These calculated values have been blurred a little, so none is exact

cuprite Cu$_2$O, migration of the Ca interstitial, charge state +2 | approximate r2SCAN meta-GGA | three-dimensional migration energy: 0.23 eV
zinc-blende ZnS, migration of the La interstitial, charge state +3 | approximate HSE06 hybrid DFT | three-dimensional migration energy: 0.68 eV
Ir, diffusion of Ir-site Co via Ir vacancies | approximate r2SCAN meta-GGA | three-dimensional migration energy: 2.26 eV
zircon-type HfSiO$_4$, migration of the Ge interstitial, charge state 0 | approximate r2SCAN meta-GGA (remark: The lowest form's or the saddle's largest moves, in the smaller cell and then in HSE06, add up to over 0.8 Å, so HSE06's value is less sure) | migration barrier E$_m$ in the [0 0 1] direction: 0.18 eV
Si [Fd-3m], Se migration by the vacancy mechanism, diamond-cubic, on Si's site, paired with a vacancy of Si, charge 0, unpaired electrons: 2 | approximate HSE06 hybrid DFT (remark: If the spin changes on the way, to 0 unpaired electrons, the barrier in r2SCAN could be as low as 2.00 eV; If the spin changes on the way, to 0 unpaired electrons, the barrier in HSE06 could be as low as 2.01 eV) | three-dimensional migration energy: 2.27 eV
InGaZnO4 [P2/m], Si migration by the interstitial mechanism, ordered crystalline, charge +4 | approximate r2SCAN meta-GGA (remark: In r2SCAN a form with the displaced host atom further from the guest, or the host further rearranged, lies up to 0.4 eV below the lowest compact form) | migration barrier E$_m$ in the [0 1 0] direction: 2.06 eV
diamond-cubic C, migration of the Li interstitial, charge state +1 | approximate HSE06 hybrid DFT | three-dimensional migration energy: 1.42 eV
polar orthorhombic HfO$_2$, migration of the Be interstitial, charge state +2 | approximate r2SCAN meta-GGA | migration barrier E$_m$ in the [0 0 1] direction: 0.89 eV
rhombohedral AlLaO$_3$, migration of the Ag interstitial, charge state +1 | approximate r2SCAN meta-GGA | three-dimensional migration energy: 1.38 eV
MgO, migration of the Ar interstitial, charge state 0 | approximate r2SCAN meta-GGA | three-dimensional migration energy: 0.91 eV
tetragonal TiSrO$_3$, migration of the S interstitial, charge state +2 | approximate r2SCAN meta-GGA | three-dimensional migration energy: 1.54 eV
AlAs [F-43m], Zn migration by the interstitial mechanism, zinc-blende, charge +2 | approximate HSE06 hybrid DFT | three-dimensional migration energy: 0.67 eV